Estimates only: a machine-learned model predicted what each named method would give, and no value below is a calculation or measurement. Some random noise has been added.

Method: surrogate r2SCAN; property: relaxed work of adhesion; structure: a layer of TiN(001) on a substrate of polar orthorhombic hafnia-type ZrO2(100) with 0.12 ML of F sandwiched between them (remark: not checked against measurements); value: 1.45 J/m².
Within surrogate HSE06, the pair binding strength (energy by which the neutral pair lies below its separate neutral constituents) for an interstitial Cr atom and Mg occupying one Al site in adjacent positions in the Al2O3 (C2/m) lattice comes to about 6.3 eV.
For a substitutional Cl atom adjacent to one Bi atom in place of a host Si atom in Si (Fd-3m), surrogate HSE06 gives the neutral-state binding energy as about 1.38 eV.
With the surrogate r2SCAN+rVV10 functional, the relaxed separation work (lower of the values for leaving the impurity on the film or on the substrate) for the Na(110)-on-TiO2-ended cubic perovskite-type SrTiO3(001) interface carrying a sheet density of 1.4e15 B atoms per cm² (remark: this method failed a lab check: a work of adhesion's change between two substrates) works out to 1.0 J/m².
The value we adopt for the surrogate HSE06 total neutral-cluster binding energy of a cluster of one P and three Sb substituted next to a vacancy in germanium is 5.87 eV.
